SrRhMg [P4/nmm] by ML-r2SCAN+rVV10 -> plasma energy 3.73 eV
orthorhombic ScHf7Os8 [Pbcm, #57] by ML-r2SCAN -> plasma energy 4.19 eV
orthorhombic Ca4La4Zn3Ga3Pt4 [Pmm2, #25] by ML-r2SCAN -> plasma energy 2.76 eV
monoclinic Ag3FeBr2F6 [C2/m, #12] by ML-r2SCAN+U -> plasma energy 1.32 eV
tetragonal Lu3Zn4Se [I4/mcm, #140] by ML-r2SCAN -> plasma energy 2.97 eV
orthorhombic Np2ClF6 [Immm, #71] by ML-r2SCAN -> plasma energy 0.55 eV
Cu5Mo4Zn [P4/mmm] by ML-r2SCAN -> plasma energy 5.53 eV
orthorhombic BaCoGe2 [Cmcm, #63] by ML-r2SCAN -> plasma energy 2.56 eV
orthorhombic PdRhTi [Pnma, #62] by ML-r2SCAN -> plasma energy 3.13 eV
tetragonal Y6AuIn [I4/mmm, #139] by ML-r2SCAN -> plasma energy 2.15 eV
hexagonal Ti5CuZr3 [P6_3/mcm, #193] by ML-r2SCAN -> plasma energy 2.37 eV
hexagonal PdSn2 [P6_3/mmc, #194] by ML-r2SCAN -> r2SCAN plasma frequency 5.90 eV